Within ML-r2SCAN+rVV10 with HSE06 band edges, an iodine atom occupying a tellurium lattice site in Cs2Te3 (space group Cmc21) (remark: further charges may be stable) is found to have a (+/0) CTL above the VBM of 0.67 eV. CsAsTeO6 (space group P312) was studied in ML-DFT-HSE06, where its heat of formation equals -1.29 eV per atom. TiSi on amorphous SiO2 was studied in ML-DFT-r2SCAN (remark: a learned potential made the glass), where its unrelaxed W_sep equals 1.20 J/m^2. Within ML-DFT-r2SCAN, CdS(000-1) covered by ZrMo2 is found to have a specific interfacial energy of -0.55 J/m^2. Within ML-DFT-r2SCAN, Sr2MgIrO6 (space group Fm-3m) (remark: without LO-TO splitting) is found to have an ω_max(Γ) of 807 1/cm. Within ML-DFT-HSE06, TaCrPb2O6 (space group Fm-3m) is found to have an electronic dielectric constant of 6.08. Within ML-HSE06 + SOC, In0.375Al0.625N/Al0.6875Ga0.3125N on AlN(10−10) (remark: this method failed a lab check) is found to have a ΔEv (In0.375Al0.625N relative to Al0.6875Ga0.3125N) of 0.64 eV. the orthorhombic Te2SO7(010)/cubic ErAuSn(100) interface was studied in ML-r2SCAN+rVV10 (remark: this method failed a lab check), where its work of interfacial separation equals 0.61 J/m^2. The (10-12) face of Ni4CaSrSi2 (space group P-6m2) was studied in ML-DFT-r2SCAN, where its surface formation energy equals 1.35 J/m^2. Within ML-DFT-r2SCAN, Sn36Au16N18PS (space group Pm) is found to have a heat of formation of -0.01 eV per atom. amorphous La0.47W0.36Al0.17Ox was studied in ML-r2SCAN with HSE06's shift (remark: a learned potential made the glass; this method failed a lab check), where its estimated Tauc gap equals 4.53 eV. Within ML-r2SCAN with HSE06 band edges, AlGaN2(10-10) covered by Pd5B2 (remark: this method failed a lab check) is found to have an n-type SBH of 1.85 eV.